Rough figures, taken from calculations and perturbed at random.

The approximate HSE06 with spin–orbit coupling data give the band offset CBM(AlAs0.4375P0.5625) − CBM(GaP) for the GaP/AlAs0.4375P0.5625 heterojunction on a (001) GaP substrate as -0.57 eV.
Turning to the LaAl0.25Lu0.75O3/PbSnO3 heterojunction on a (001) PbSnO3 substrate (remark: this method failed a lab check: barrier for electrons), the approximate dielectric-dependent hybrid with spin–orbit coupling band offset CBM(PbSnO3) − CBM(LaAl0.25Lu0.75O3) amounts to about -3.47 eV.
[approximate HSE06 with spin–orbit coupling] The band offset CBM(GaAs) − CBM(In0.1875Al0.0625Ga0.75As) for the In0.1875Al0.0625Ga0.75As/GaAs heterojunction on a (001) GaAs substrate is 0.17 eV.
For the band offset CBM(YLuO3) − CBM(BaSnO3) for the BaSnO3/YLuO3 heterojunction on a (001) YLuO3 substrate (remark: this method failed a lab check: barrier for electrons), the approximate dielectric-dependent hybrid with spin–orbit coupling value is about 4.0 eV.
For the band offset CBM(In0.75Ga0.25As) − CBM(Al0.75Ga0.25Sb) for the Al0.75Ga0.25Sb/In0.75Ga0.25As heterojunction on a (001) AlP0.0625Sb0.9375 substrate, the approximate HSE06 with spin–orbit coupling value is -1.10 eV.
With exchange and correlation described by approximate HSE06 with spin–orbit coupling, the band offset CBM(GaAs0.75Sb0.25) − CBM(In0.875Ga0.125As) for the In0.875Ga0.125As/GaAs0.75Sb0.25 heterojunction on a (110) InP substrate is about 0.34 eV.
The entry for the Hg0.25Mg0.75S0.75Te0.25/Zn0.75Mg0.25Se0.9375Te0.0625 heterojunction on a (001) Zn0.75Cd0.25Se substrate records the approximate HSE06 with spin–orbit coupling band offset CBM(Zn0.75Mg0.25Se0.9375Te0.0625) − CBM(Hg0.25Mg0.75S0.75Te0.25) as about 0.46 eV.
Density functional theory with approximate HSE06 with spin–orbit coupling puts the band offset CBM(GaAs) − CBM(Al0.6875Ga0.3125As) for Al0.6875Ga0.3125As/GaAs on Al0.6875Ga0.3125As(001) at -0.53 eV.
If you need the band offset CBM(Al0.75Ga0.25P) − CBM(In0.0625Al0.9375As0.5P0.5) for the In0.0625Al0.9375As0.5P0.5/Al0.75Ga0.25P heterojunction on a (001) AlP substrate, approximate HSE06 with spin–orbit coupling gives about 0.2 eV.
Approximate HSE06 with spin–orbit coupling band offset CBM(Al0.375Ga0.625P) − CBM(GaP) for the GaP/Al0.375Ga0.625P heterojunction on a (110) GaP substrate: -0.4 eV.
If approximate HSE06 with spin–orbit coupling is used for the Al0.6875Ga0.3125P/GaP heterojunction on a (001) Al0.6875Ga0.3125P substrate, the resulting band offset CBM(GaP) − CBM(Al0.6875Ga0.3125P) is 0.4 eV.
For the band offset CBM(Al0.1875Ga0.8125As0.75Sb0.25) − CBM(AlAs0.375Sb0.625) of the AlAs0.375Sb0.625/Al0.1875Ga0.8125As0.75Sb0.25 heterojunction on a (001) InP substrate, approximate HSE06 with spin–orbit coupling yields about -0.6 eV.
We report the approximate HSE06 with spin–orbit coupling band offset CBM(In0.5625Ga0.4375Sb) − CBM(In0.9375Ga0.0625As0.375Sb0.625) for the In0.9375Ga0.0625As0.375Sb0.625/In0.5625Ga0.4375Sb heterojunction on a (001) In0.5625Ga0.4375Sb substrate (remark: a layer has next to no gap) as about 0.21 eV.
The short answer is that the approximate HSE06 with spin–orbit coupling band offset CBM(In0.3125Al0.6875As0.1875P0.8125) − CBM(GaAs) for GaAs/In0.3125Al0.6875As0.1875P0.8125 on GaAs(001) is -0.05 eV.
Going by approximate HSE06 with spin–orbit coupling, the band offset CBM(In0.75Al0.125Ga0.125As) − CBM(In0.625Al0.375As0.375P0.625) for In0.625Al0.375As0.375P0.625/In0.75Al0.125Ga0.125As on In0.875Al0.125P(001) should be -0.66 eV.
